Machine-learning estimates for known or invented materials (not calculations).

[ML-r2SCAN] Yb2AgSc [C2/m]: transverse speed of sound = 1.6 km/s
[ML-r2SCAN] Ca3PdTa2 [Cmmm]: volume-normalised absorption cross-section of a small spherical particle in water over 700–1350 nm = 5.9 μm²/μm³
[ML-r2SCAN] BiRa2SbO6 [Fm-3m]: modulus of hydrostatic compression = 131 GPa
[ML-r2SCAN] Sr6ThO8 [Fm-3m]: max. polar LO freq. = 509 1/cm
[ML-r2SCAN] YAsS3 (010) surface [Pna21], from the bulk band edges: electron affinity χ = 4.3 eV
[ML-r2SCAN] PdPtSi2 [P21/m]: R at λ = 633 nm = 43 %
[ML-r2SCAN] CsMgF3 [Pnma]: elastic tensor component C13 = 35 GPa
[ML-r2SCAN] Fe2Ag3Ir2Pd2S12 [Imma]: elastic tensor component C66 = 30 GPa
[ML-r2SCAN] Ca2VO4F [P-42m]: predicted direct band gap = 4.0 eV
[ML-r2SCAN] Sc2Sn3Si4 [P41212]: Fermi-level density of states = 0.36 per eV per atom
[ML-r2SCAN] AlPd3 [Pm-3m]: interband imaginary permittivity ε″ at 0.75 eV = 24
[ML-HSE06] Ra2SrWO6 [Fm-3m]: predicted direct band gap = 4.4 eV